A fitted model's guesses for materials that may not exist:

| crystal | functional | remark | conduction-band edge of the second layer above that of the first layer [eV] |
|---|---|---|---|
| Al0.25Ga0.75As/In0.0625Al0.9375As0.3125P0.6875 on GaAs(001) | ML-HSE06 + SOC | this method failed a lab check | -0.33 |
| In$_{0.0625}$Al$_{0.9375}$As$_{0.625}$P$_{0.375}$–Al$_x$Ga$_{1-x}$As (x = 0.9375) heterointerface on GaAs(001) | ML-HSE06 + SOC | this method failed a lab check | 0.15 |
| InAs$_{1-x}$P$_x$ (x = 0.9375)–In$_{0.5}$Ga$_{0.5}$As$_{0.3125}$P$_{0.6875}$ heterointerface on InP(001) | ML-HSE06 + SOC | this method failed a lab check | 0.07 |
| Al$_x$Ga$_{1-x}$N (x = 0.25)–In$_x$Ga$_{1-x}$N (x = 0.0625) heterointerface on GaN(0001) | ML-HSE06 + SOC | this method failed a lab check | -0.46 |
| In$_x$Ga$_{1-x}$As (x = 0.375)–In$_{0.6875}$Ga$_{0.3125}$As$_{0.0625}$P$_{0.9375}$ heterointerface on InP(001) | ML-HSE06 + SOC | this method failed a lab check | 0.34 |
| Ge–AlAs$_{1-x}$P$_x$ (x = 0.0625) heterointerface on Si$_{0.5}$Ge$_{0.5}$(001) | ML-HSE06 + SOC | this method failed a lab check | -0.20 |
| InAs–Al$_{0.9375}$Ga$_{0.0625}$As$_{0.75}$P$_{0.25}$ heterointerface on GaP(001) | ML-HSE06 + SOC | this method failed a lab check | 0.54 |
| In$_x$Al$_{1-x}$As (x = 0.8125)–In$_x$Al$_{1-x}$As (x = 0.5625) heterointerface on InP(001) | ML-HSE06 + SOC | this method failed a lab check | 0.34 |